Predictions of a model fitted to DFT for real and hypothetical materials

[ML-r²SCAN] sulfur in iridium at 450 K: ΔG_seg at grain boundaries = -1.92 eV
[ML-r²SCAN] Lu2Hf4Ga3C3 (Cmcm): modulus of rigidity (G) = 94 GPa
[ML-r²SCAN+rVV10] P63/mmc Ti(0001) on P6/mmm TiB2(10-11) (remark: this method failed a lab check): work of separation W_sep = 4.95 J/m2
[ML-r²SCAN] alpha-bichromate of potash, potassium–chromium anti-site defect pair, charge: 0: antisite pair formation energy (nearby sites) = 4.96 eV
[ML-r²SCAN] La2AuN (Pnma), (101)-oriented surface: work function Φ = 2.60 eV
[ML-r²SCAN] amorphous B49Al20Hf10Ba21 (remark: a learned potential made the glass): ρ = 4.87 g/cc
[ML-r²SCAN] Ag2Sc3VS8 (P1): electron effective mass m* = 2.16 m0
[ML-HSE06 with spin–orbit coupling] In0.0625Ga0.9375As/Al0.875Ga0.125As0.875P0.125 heterojunction (substrate: GaAs(001)) (remark: this method failed a lab check): CBO (Al0.875Ga0.125As0.875P0.125 relative to In0.0625Ga0.9375As) = 0.19 eV
[ML-r²SCAN+rVV10] copper(II) sulphide (P212121): modulus of rigidity (G) = 25.9 GPa
[ML-HSE06] Sb2S6O21 (P-1), Zn on O's site (remark: further charges may be stable): (+1/0) thermodynamic transition level above the valence band edge = 2.79 eV
[ML-r²SCAN with HSE06's shift] amorphous Si85Zr12Ba3 oxynitride with 77% N (remark: a learned potential made the glass; this method failed a lab check): estimated Eg (Tauc) = 3.59 eV
[ML-r²SCAN] Ca2Ni4InN3 (P-4m2): E_f = -0.45 eV/atom